Estimated by a model fitted to DFT

Task: estimate the ML-HSE06 result for a single Cl interstitial in the first coordination shell of B substituting for C in 3C-SiC.
Answer: binding energy when E_F lies at the conduction band's bottom 1.2 eV

Task: estimate the ML-predicted HSE06 result for a nearest-neighbor pair of Cd on the Hf site and a Ca_Hf substitution in monoclinic HfO2.
Answer: binding energy with the Fermi level at the host's own trapped hole's level 0.6 eV

Q: What does ML-estimated HSE06 give for the Cr interstitial and a single Li interstitial side by side in silicon?
A: The binding energy (positive if they attract) (between neutral defects) is 0.34 eV.

Q: What does estimated HSE06 give for Ge on Ga's site next to Y on Ga's site in wurtzite GaN?
A: The binding energy (positive if they attract) (Fermi level at the conduction band's bottom) is 0.06 eV.